Estimated by a model fitted to DFT

We ran estimated r2SCAN+rVV10 on a film of cubic aluminum(110) on orthorhombic Ag5SbS4(010) (remark: this method failed a lab check: work of separation) and found that its separation work is 1.36 J/m².
When a film of cubic Co2MnSi(111) on tetragonal thallium indium diselenide (211) is calculated with estimated r2SCAN+rVV10 (remark: this method failed a lab check: work of separation), the separation work is 1.87 J/m².
We ran estimated r2SCAN+rVV10 on a film of cubic TbMg(111) on cubic barium sulfide (100) (remark: this method failed a lab check: work of separation) and found that its separation work is 0.92 J/m².
We ran estimated r2SCAN+rVV10 on a film of orthorhombic scandium monogermanide (001) on tetragonal neodymium oxychloride (001) (remark: this method failed a lab check: work of separation) and found that its separation work is 0.5 J/m².
When a film of cubic TbZn(110) on orthorhombic SrSi6N8(100) is calculated with estimated r2SCAN+rVV10 (remark: this method failed a lab check: work of separation), the separation work is 2.55 J/m².
When a film of orthorhombic thorium disulfide (100) on cubic gallium arsenide (110) is calculated with estimated r2SCAN+rVV10, the separation work is 0.64 J/m².
We ran estimated r2SCAN+rVV10 on a film of tetragonal hafnium oxide (001) on cubic lead selenide (100) and found that its separation work is 0.48 J/m².
We ran estimated r2SCAN+rVV10 on a film of hexagonal nickel antimonide (10-11) on trigonal titanium ditelluride (0001) and found that its separation work is 1.03 J/m².
We ran estimated r2SCAN+rVV10 on Pmmn Cu3Al(001) on Fd-3m YNi2(111) and found that its separation work is 3.29 J/m².
We ran estimated r2SCAN+rVV10 on a film of cubic VRh3(100) on cubic TmIn3(110) and found that its separation work is 3.43 J/m².
When a film of silicon carbide (110) (F-43m) on trigonal cadmium metaarsenate (10-10) is calculated with estimated r2SCAN+rVV10, the separation work is 2.99 J/m².
We ran estimated r2SCAN+rVV10 on a film of tetragonal indium(001) on monoclinic Nb6C5(021) and found that its separation work is 1.98 J/m².
We ran estimated r2SCAN+rVV10 on Ag(111) on N-ended Ti3AlN(001) (antiperovskite structure) (remark: this method has passed no lab check, and failed one on pairs that react) and found that its ideal work of separation (W_sep) is 1.96 J/m².
We ran estimated r2SCAN+rVV10 on Im-3m Cr(110) on Pm-3m MgAu(110) and found that its separation work is 3.11 J/m².
We ran estimated r2SCAN+rVV10 on a film of tetragonal titanium trialuminide (001) on trigonal tantalum hemicarbide (0001) and found that its separation work is 4.8 J/m².
We ran estimated r2SCAN+rVV10 on a film of hexagonal tungsten mononitride (0001) on rhombohedral germanium telluride (11-20) (remark: this method failed a lab check: work of separation) and found that its separation work is 2.45 J/m².